Estimates for ideal, clean interfaces

ML-r2SCAN+rVV10 predicts that calcium selenide (100)/zinc gallium telluride (001) has a W_sep of 0.76 J m⁻². ML-r2SCAN+rVV10 gives ThGe(100)/titanium silicon carbide (10-12) a W_sep of 2.36 J m⁻². ML-r2SCAN+rVV10 predicts that P21/c MoO2(100) on R-3m PdCoO2(0001) has a W_sep of 2.93 J m⁻². ML-r2SCAN+rVV10 gives ScRh3(111)/nickel subsulfide (10-11) a W_sep of 2.79 J m⁻². ML-r2SCAN+rVV10 gives I4/mmm La2BiO2(103) on I4/mcm RbN3(101) (remark: this method failed a lab check: work of separation) a W_sep of 0.71 J m⁻². ML-r2SCAN+rVV10 gives scandium oxysulfide (0001)/Ba2ZnN2(001) a W_sep of 0.69 J m⁻². ML-r2SCAN+rVV10 predicts that NiAl(110) on Ti-ended Ti5Si3(10−11) (Mn5Si3 structure) (remark: this method has passed no lab check, and failed one on pairs that react) has a W_sep of 3.18 J m⁻². ML-r2SCAN+rVV10 predicts that aluminum(110)/gadolinium scandate (001) (remark: this method failed a lab check: work of separation) has a W_sep of 1.65 J m⁻². ML-r2SCAN+rVV10 gives F-43m TbNiSb(110) on P-4m2 Si3Ge(112) [diamond structure (110)] a W_sep of 2.1 J m⁻². ML-r2SCAN+rVV10 predicts that tungsten disulfide (0001)/thallium indium ditelluride (100) has a W_sep of 0.2 J m⁻². ML-r2SCAN+rVV10 gives nickel monoaluminide (110) on calcium carbonate (10−14) (calcite structure) (remark: this method failed a lab check: a work of adhesion's change between two substrates) a W_sep of 0.64 J m⁻². ML-r2SCAN+rVV10 predicts that fcc cobalt(111)/silver iodide (110) (remark: this method failed a lab check: work of separation) has a W_sep of 1.18 J m⁻². ML-r2SCAN+rVV10 gives silicon diselenide (100)/iron diphosphide (001) a W_sep of 0.57 J m⁻². ML-r2SCAN+rVV10 gives AlTi4N3(0001)/Nb3Pt(100) a W_sep of 5.01 J m⁻². ML-r2SCAN+rVV10 gives zinc oxide (0001)B/barium zincate (10-10) a W_sep of 2.23 J m⁻². ML-r2SCAN+rVV10 gives mercury polonide (100)/iridium monosilicide (011) a W_sep of 1.46 J m⁻². ML-r2SCAN+rVV10 predicts that nickel ditelluride (0001)/pentatitanium trisilicide (10-10) has a W_sep of 2.46 J m⁻². ML-r2SCAN+rVV10 gives Zr2InN(10-10)/CaAg(010) a W_sep of 1.03 J m⁻². ML-r2SCAN+rVV10 predicts that Pm-3m FeCo(110) on Pnma LaLuO3(100) (remark: this method failed a lab check: work of separation) has a W_sep of 1.72 J m⁻². ML-r2SCAN+rVV10 gives LaNi2(111)/lithium(110) a W_sep of 1.18 J m⁻². ML-r2SCAN+rVV10 gives CoPt(100)/Sr3P4(010) (remark: this method failed a lab check: work of separation) a W_sep of 2.64 J m⁻². ML-r2SCAN+rVV10 gives nickel(111) on lithium chloride (001) (rock salt structure) (remark: this method failed a lab check: a work of adhesion's change between two substrates) a W_sep of 0.5 J m⁻². ML-r2SCAN+rVV10 gives HoHg(110)/silver bromide (100) (remark: this method failed a lab check: work of separation) a W_sep of 1.58 J m⁻². ML-r2SCAN+rVV10 gives zirconium silicon sulfide (001)/tetragonal molybdenum dioxide (100) a W_sep of 0.47 J m⁻². ML-r2SCAN+rVV10 gives dititanium nitride (210)/lithium phosphate (101) (remark: this method failed a lab check: work of separation) a W_sep of 1.25 J m⁻². ML-r2SCAN+rVV10 gives palladium monotelluride (10-10)/lanthanum scandate (001) (remark: this method failed a lab check: work of separation) a W_sep of 0.76 J m⁻². ML-r2SCAN+rVV10 predicts that Ta3Al2C(100)/indium(001) has a W_sep of 2.49 J m⁻². ML-r2SCAN+rVV10 gives Fm-3m LaSe(100) on Fm-3m Tl2PtCl6(100) (remark: this method failed a lab check: work of separation) a W_sep of 0.74 J m⁻². ML-r2SCAN+rVV10 gives platinum(001) on Sc-ended scandium diboride (0001) (aluminium diboride structure) (remark: this method has passed no lab check, and failed one on pairs that react) a W_sep of 6.11 J m⁻². ML-r2SCAN+rVV10 predicts that tetragonal yttrium disilicide (001)/MgO2H2(0001) (remark: this method failed a lab check: work of separation) has a W_sep of 0.46 J m⁻². ML-r2SCAN+rVV10 predicts that thorium disulfide (001)/SrMg2As2(0001) has a W_sep of 1.25 J m⁻². ML-r2SCAN+rVV10 predicts that nickel monoboride (111)/zinc telluride (110) (remark: this method failed a lab check: work of separation) has a W_sep of 0.77 J m⁻².